C2/m Pt3Si(10-1) on R-3m B6P(10-11), fit 2
functional: ML-r2SCAN+rVV10 with HSE06 band edges
remark: this method failed a lab check
n-type Schottky barrier height: 1.78 eV

SiO2(110) [I-42d] with an orthorhombic Ta3S2(010) overlayer
functional: ML-r2SCAN+rVV10 with HSE06 band edges
remark: this method failed a lab check
n-type Schottky barrier height: 3.28 eV

orthorhombic BaH2(100) with a monoclinic Ni3Sn4(100) overlayer
functional: ML-r2SCAN+rVV10 with HSE06 band edges
remark: this method failed a lab check
n-type Schottky barrier height: 1.54 eV

triclinic Bi4O7(010) with a hexagonal WN(0001) overlayer
functional: ML-r2SCAN+rVV10 with HSE06 band edges
remark: this method failed a lab check
n-type Schottky barrier height: 0.84 eV